Machine-learning estimates, not calculations

Compound; Space group; Case; Theory; Remark; Result
wurtzite ZnO; P63mc; F on O's site next to interstitial Cu; surrogate HSE06 hybrid DFT; -; pairing energy for neutral defects (positive = bound) -0.36 eV
wurtzite GaN; P63mc; Mn on Ga's site next to Si on N's site; surrogate HSE06 hybrid DFT; shallow levels aren't counted; E(2+/+) - E_VBM 0.68 eV
alpha-quartz GeO2; P3_121; Mn–vacancy defect pair (Mn_Ge–V_Ge); ML-predicted HSE06 hybrid DFT; -; pairing energy for neutral defects (positive = bound) 1.57 eV
Si2N2O; Cmc21; Be on Si's site next to a vacancy of O; ML-predicted HSE06 hybrid DFT; shallow levels aren't counted; E(+/0) - E_VBM 0.69 eV
sphalerite (SZn); -; O–Sr defect pair (O_S–Sr_Zn); ML-HSE06 hybrid DFT; -; pairing energy for neutral defects (positive = bound) 0.79 eV
beta-Ga2O3; C2/m; Ba–Ga defect pair (Ba_Ga–Ga_i); ML-HSE06 hybrid DFT; -; pairing energy for Ba_Ga⁰ + Ga_i³⁺ -> (Ba_Ga–Ga_i)³⁺ (positive = bound) 0.8 eV
wurtzite AlN; P6_3mc; Mg–Co defect pair (Mg_Al–Co_i); surrogate HSE06 hybrid DFT; shallow levels aren't counted; E(2+/+) - E_VBM 0.67 eV
monoclinic O2Zr; P2_1/c; vacancy–F defect pair (V_Zr–F_i); surrogate HSE06 hybrid DFT; -; pairing energy for EF at the CBM (positive = bound) 0.09 eV
rutile O2Sn; -; Al–Zr defect pair (Al_Sn–Zr_Sn); ML-HSE06 hybrid DFT; shallow levels aren't counted; E(0/-) - E_VBM 0.89 eV
bixbyite In2O3; Ia-3; migration of the Mo interstitial, +2 charge state; ML-r2SCAN meta-GGA; -; migration barrier 1.64 eV
α-Al2O3; -; Ca–F defect pair (Ca_Al–F_i); ML-predicted HSE06 hybrid DFT; shallow levels aren't counted; E(-/2-) - E_VBM 2.47 eV
monoclinic HfO2; P2_1/c; Si–vacancy defect pair (Si_O–V_Hf); ML-predicted HSE06 hybrid DFT; -; pairing energy for Si_O⁶⁺ + V_Hf²⁻ -> (Si_O–V_Hf)⁴⁺ (positive = bound) 8 eV
TeZn; F-43m; P–Ti defect pair (P_Zn–Ti_Zn); ML-estimated HSE06 hybrid DFT; -; pairing energy for P_Zn⁻ + Ti_Zn⁰ -> (P_Zn–Ti_Zn)⁻ (positive = bound) 0.31 eV
bulk 2H-MoS2; P6_3/mmc; migration of the Y interstitial, +3 charge state; surrogate r2SCAN meta-GGA; -; migration barrier 1.46 eV
hexagonal La2O3; P-3m1; Sn–H defect pair (Sn_La–H_i); estimated HSE06 hybrid DFT; -; pairing energy for Sn_La³⁻ + H_i⁻ -> (Sn_La–H_i)⁴⁻ (positive = bound) 0.12 eV
rutile O2Ti; P4_2/mnm; Li–N defect pair (Li_Ti–N_O); ML-predicted HSE06 hybrid DFT; -; pairing energy for EF at midgap (positive = bound) 0.6 eV
4H-CSi; -; Al–Al defect pair (Al_Si–Al_Si); ML-estimated HSE06 hybrid DFT; -; pairing energy for Al_Si⁻ + Al_Si⁰ -> (Al_Si–Al_Si)⁻ (positive = bound) 0.15 eV
C; Fd-3m; Si on C's site next to Sn on C's site; ML-predicted HSE06 hybrid DFT; shallow levels aren't counted; E(+/0) - E_VBM 1.18 eV
periclase (MgO); -; Ti–Mn defect pair (Ti_Mg–Mn_i); ML-predicted HSE06 hybrid DFT; -; pairing energy for neutral defects (positive = bound) 0.73 eV
fluorite-type CaF2; Fm-3m; migration of the Ga interstitial, +3 charge state; surrogate r2SCAN meta-GGA; -; migration barrier 1.9 eV
α-quartz SiO2; P3221; Ag on Si's site next to S on O's site; estimated HSE06 hybrid DFT; -; pairing energy for neutral defects (positive = bound) 4.32 eV
O4SiZr; I4_1/amd; Mo–Se defect pair (Mo_Zr–Se_O); estimated HSE06 hybrid DFT; -; pairing energy for Mo_Zr⁺ + Se_O⁰ -> (Mo_Zr–Se_O)⁺ (positive = bound) 0.44 eV
zinc-blende GaSb; F-43m; Na on Ga's site next to a vacancy of Ga; estimated HSE06 hybrid DFT; shallow levels aren't counted; E(0/-) - E_VBM 0.07 eV
bromellite (BeO); -; Hf–S defect pair (Hf_Be–S_O); ML-estimated HSE06 hybrid DFT; -; pairing energy for EF at the VBM (positive = bound) -1.9 eV
bixbyite O3Y2; Ia-3; migration of the I interstitial, -1 charge state; ML-predicted r2SCAN meta-GGA; -; migration barrier 1.54 eV
Co; P63/mmc; Cr migration by the vacancy mechanism, hcp, on Co's site, paired with a vacancy of Co; ML-r2SCAN meta-GGA; -; migration barrier 0.78 eV
α-Ge; -; In–Na defect pair (In_Ge–Na_i); estimated HSE06 hybrid DFT; -; pairing energy for neutral defects (positive = bound) 1.17 eV
ordered Hf0.5Zr0.5O2; Pc; B–Zn defect pair (B_Zr–Zn_Zr), ordered arrangement of the alloy atoms; ML-predicted HSE06 hybrid DFT; shallow levels aren't counted; E(-/3-) - E_VBM 1.66 eV
cubic InP; F-43m; Cu–vacancy defect pair (Cu_In–V_In); surrogate HSE06 hybrid DFT; -; pairing energy for EF at the VBM (positive = bound) 1.18 eV
zinc-blende GaAs; F-43m; Mg on Ga's site next to Y on Ga's site; ML-HSE06 hybrid DFT; -; pairing energy for neutral defects (positive = bound) -0.01 eV
diamond cubic Si; Fd-3m; vacancy of Si next to interstitial Ni; estimated HSE06 hybrid DFT; -; pairing energy for V_Si⁰ + Ni_i⁰ -> (V_Si–Ni_i)⁰ (positive = bound) 1.33 eV
rhombohedral AlLaO3; R-3c; C–Mg defect pair (C_O–Mg_La); surrogate HSE06 hybrid DFT; -; pairing energy for C_O⁶⁺ + Mg_La⁻ -> (C_O–Mg_La)⁵⁺ (positive = bound) 2.22 eV